Machine-learning estimates, not calculations

With ML-estimated HSE06, we obtain for an interstitial Mn atom as a nearest neighbour of the Ba-on-Hf substitution in monoclinic HfO2 a binding energy with pair and constituents neutral of 4.51 eV.
With surrogate HSE06, we obtain for a Cu interstitial beside B on the Ga site in wurtzite GaN in P63mc an association energy for B_Ga(0) + Cu_i(+1) → B_Ga–Cu_i(+1) of 0.83 eV.
With ML-predicted HSE06, we obtain for the nearest-neighbour configuration of the Ti-on-Al substitution and Ni on the Al sublattice in wurtzite AlN in P63mc a binding energy of the pair in charge state -2 of 0.16 eV.
Calculations on interstitial As atoms in charge state +5 in GeO2 in P3121 (α-quartz) with surrogate HSE06 yield a kinetic barrier to long-range diffusion of 1.6 eV.
With ML-HSE06, we obtain for Sn on Al's site next to interstitial H in α-Al2O3 (remark: shallow levels aren't counted) a transition level for -1/-2 relative to the VBM of 6.6 eV.
With ML-predicted r2SCAN, we obtain for Cu atom at an interstitial site carrying total charge +2 in ZnO (wurtzite) a kinetic barrier to long-range diffusion of 0.52 eV.